# Predictions of a model fitted to DFT for known or invented materials (not first-principles results)

The Al_Cr + Cr_Al antisite pair in Ta6Cr5Al (space group Immm, No. 71) (charge: 0) was studied in ML-r²SCAN, where its total energy change on exchanging the positions of two nearby atoms equals -0.03 eV.
Within ML-r²SCAN, Y3Tl5C9N3 (space group Fmm2, No. 42) is found to have an enthalpy of formation of -0.32 eV atom⁻¹.
C on As's site in MgCdSn2As4 (space group I-4) was studied in ML-HSE06 (remark: further charges may be stable), where its ε(−/0) − E_v equals 0.01 eV.
Tb2Re3NiB5Ru (space group P-3, No. 147) was studied in ML-r²SCAN (remark: 4f levels left out), where its estimated band-gap energy equals 0.00 eV.